formula & functional & interfacial energy [J m⁻²] \\
\hline
Lu$_{3}$Si$_{5}$ in contact with 6H-SiC(000$\bar{1}$) & ML-DFT-r2SCAN & 1.3 \\
TiGe2 on ZnSe(110) & ML-DFT-r2SCAN & 0.8 \\
Au2Ga on CdTe(001) & ML-DFT-r2SCAN & 0.4 \\
Yb$_{3}$Ge$_{5}$ in contact with 6H-SiC(0001) & ML-DFT-r2SCAN & 2.0 \\
MoAl5 on Si(110) & ML-DFT-r2SCAN & 1.1 \\
CuS$_{2}$ in contact with SiGe(001) & ML-DFT-r2SCAN & -0.2 \\
ScPd2Ga on β-Ga2O3(-201) & ML-DFT-r2SCAN & -1.4 \\
CrP2 on GaAs(110) & ML-DFT-r2SCAN & 1.4 \\
AuPb$_{2}$ in contact with GaN(10$\bar{1}$0) & ML-DFT-r2SCAN & 1.5 \\
ZrCr$_{2}$ in contact with InAlP$_{2}$(001) & ML-DFT-r2SCAN & -0.5 \\
LaPt$_{5}$ in contact with diamond(110) & ML-DFT-r2SCAN & 4.4 \\
Mo$_{3}$Si in contact with 3C-SiC(110) & ML-DFT-r2SCAN & 2.7 \\
VH$_{2}$ in contact with Ge(110) & ML-DFT-r2SCAN & 1.2 \\
NiAl in contact with c-BN(110) & ML-DFT-r2SCAN & 3.8 \\
Ti$_{4}$P$_{3}$ in contact with 4H-SiC(0001) & ML-DFT-r2SCAN & 2.1 \\
HfGe$_{2}$ in contact with N-terminated diamond(111) & ML-DFT-r2SCAN & 3.7 \\
ZrN on GaP(110) & ML-DFT-r2SCAN & 1.6 \\
Y$_{3}$Au$_{2}$ in contact with 6H-SiC(000$\bar{1}$) & ML-DFT-r2SCAN & 1.3 \\
Pt$_{2}$Ga$_{3}$ in contact with Si(001), with segregated Se & ML-DFT-r2SCAN & 0.6 \\
ScGa$_{2}$ in contact with InP(110) & ML-DFT-r2SCAN & 0.3 \\
RhIn in contact with GaN(10$\bar{1}$0) & ML-DFT-r2SCAN & 1.6 \\
NbH2 on GaN(0001) & ML-DFT-r2SCAN & -0.1 \\
ZrNi in contact with CdS(0001) & ML-DFT-r2SCAN & -1.0 \\
TaIr on AlSb(001) & ML-DFT-r2SCAN & 0.9 \\